Machine-learning estimates, not calculations

An arsenic dopant on a hafnium site complexed with a native oxygen interstitial in HfO<sub>2</sub> (hafnium(IV) oxide) in No. 29 was studied in ML-estimated HSE, where its binding energy of the complex for As<sub>Hf</sub>′′′ + O<sub>i</sub>′′ → (As<sub>Hf</sub>-O<sub>i</sub>)′′′′′ (positive = bound) equals -0.06 eV.
Within ML-HSE, a phosphorus dopant on a carbon site complexed with a tellurium dopant on a carbon site in 4H-carborundum is found to have a binding energy of the complex for Fermi level at the conduction band minimum (positive = bound) of -0.13 eV.
A carbon dopant on an aluminum site complexed with a titanium dopant on an aluminum site in θ-aluminum(III) oxide in No. 12 was studied in ML-HSE (remark: shallow levels aren't counted), where its (1+/0) thermodynamic transition level below the conduction band edge equals 2.39 eV.
Within ML-estimated HSE, I on O's site next to N on O's site in alpha-quartz SiO2 in P3221 (remark: shallow levels aren't counted) is found to have a (1+/0) thermodynamic transition level below the conduction band edge of 4.92 eV.
Aluminum on a lattice site complexed with gallium on a lattice site in c-elemental silicon was studied in surrogate HSE, where its binding energy of the complex for Fermi level at the valence band maximum (positive = bound) equals 0.6 eV.
Within estimated HSE, germanium on a lattice site complexed with oxygen in an interstitial position in diamond (carbon) (remark: shallow levels aren't counted) is found to have a (0/2−) thermodynamic transition level above the valence band edge of 3.91 eV.